formula & space group & case & theory & remark & ionization energy [eV] \\
\hline
CoSbSe & Pca2₁ & (100) slab, from the bulk band edges & ML-HSE06 & - & 5.38 \\
MgGeP₂ (magnesium germanium diphosphide) & I-42d & (001) slab, from the bulk band edges & ML-HSE06 & - & 5.88 \\
barium silver bismuth oxide Ba₃AgBiO₆ & R-3c & (01-15) slab, from the bulk band edges & ML-HSE06 & - & 5.03 \\
Y₃(SeO₃)₄F & P6₃ & (10-10) slab, from the bulk band edges & ML-r2SCAN & - & 7.34 \\
orthorhombic copper cadmium germanium selenide & - & (110) slab, from the bulk band edges & ML-HSE06 & - & 5.34 \\
NdGaO3 & C2221 & (110) surface, from the bulk band edges & ML-HSE06 & 4f levels left out & 6.75 \\
Mg3Ti2ZrN6 & C2/m & (131) surface, from the bulk band edges & ML-r2SCAN & - & 4.20 \\
cobalt gallium fluoride Co₂GaF₇ & P2₁/c & (001) slab, from the bulk band edges & ML-HSE06 & - & 8.41 \\
gallium germanide GaGe₂ & P2₁/c & (100) slab, from the bulk band edges & ML-r2SCAN & - & 4.56 \\
gold phosphide AuP₂ & P2₁/c & (001) slab, from the bulk band edges & ML-r2SCAN & - & 5.02 \\
B4AsP3 & I-42m & (102) surface, from the bulk band edges & ML-HSE06 & - & 5.64 \\
orthorhombic perovskite neodymium indium oxide & - & (012) slab, from the bulk band edges & ML-r2SCAN+U & 4f levels left out & 6.25 \\
MgSnN2 & I41/amd & (101) surface, from the bulk band edges & ML-r2SCAN & - & 4.92 \\
CaLaAuTe2S & Cmcm & (130) surface, from the bulk band edges & ML-HSE06 & - & 4.67 \\
lithium radium antimonide LiRaSb & P6₃/mmc & (21-30) slab, from the bulk band edges & ML-r2SCAN+rVV10 & - & 3.39 \\
AgIn₂NS₂ & I-4m2 & (100) slab, from the bulk band edges & ML-HSE06 & - & 5.87 \\
barium calcium oxide BaCa₅O₆ & C2/m & (111) slab, from the bulk band edges & ML-HSE06 & - & 4.36 \\
OAs2 & Pa-3 & (111) surface, from the bulk band edges & ML-r2SCAN & - & 5.07 \\
barium lead hafnium oxide Ba₃PbHf₂O₉ & P-3m1 & (01-11) slab, from the bulk band edges & ML-HSE06 & - & 5.70 \\
cesium sodium cobalt oxide CsNa₇Co₂O₆ & Pnma & (101) slab, from the bulk band edges & ML-HSE06 & - & 3.02 \\
MoSi₂O₆ & C2/c & (11-1) slab, from the bulk band edges & ML-r2SCAN+U & - & 6.99 \\
Ga(OH)2Br & P21/m & (110) surface, from the bulk band edges & ML-HSE06 & - & 8.01 \\
Fr5KBr6 & P31c & (10-10) surface, from the bulk band edges & ML-r2SCAN+rVV10 & - & 5.48 \\
Sr₂V₂O₇ (distrontium divanadate) & C2/m & (100) slab, from the bulk band edges & ML-r2SCAN & - & 7.11 \\
tin iridium sulfide SnIrS₃ & P2₁/c & (100) slab, from the bulk band edges & ML-r2SCAN+rVV10 & - & 4.92 \\
C₁₈H₂₀CuN₄O₆ & P-1 & (1-11) slab, from the bulk band edges & ML-r2SCAN+rVV10 & - & 5.42 \\
Sc₂O₂(TiN₂) & P-3m1 & (01-15) slab, from the bulk band edges & ML-r2SCAN & - & 4.64 \\
ScF₃ (scandium(III) fluoride) & P-3c1 & (0001) slab, from the bulk band edges & ML-r2SCAN & - & 11.28 \\
CaSr4O5 & C2/m & (11-1) surface, from the bulk band edges & ML-r2SCAN & - & 3.89 \\
copper zinc oxide Cu₄ZnO₃ & P2₁/c & (102) slab, from the bulk band edges & ML-r2SCAN & - & 4.91 \\
strontium molybdenum telluride SrMo₄Te₈ & P-1 & (011) slab, from the bulk band edges & ML-r2SCAN+U & - & 4.81 \\
lithium titanium chloride LiTi₃Cl₈ & Cm & (10-1) slab, from the bulk band edges & ML-r2SCAN+U+rVV10 & - & 5.39 \\